Machine-learning estimates, not calculations

{"formula": "ferroelectric orthorhombic hafnium oxide", "case": "Y substitutional on Hf paired with interstitial Ni", "xc": "ML-estimated HSE06 hybrid DFT", "pair binding energy (n-type limit, E_F = E_c, energy cost of separating the pair) [eV]": 0.06}
{"formula": "bixbyite indium oxide", "sg": "Ia-3", "case": "Ca substitutional on In paired with an O self-interstitial", "xc": "estimated HSE06 hybrid DFT", "pair binding energy (n-type limit, E_F = E_c, energy cost of separating the pair) [eV]": 0.19}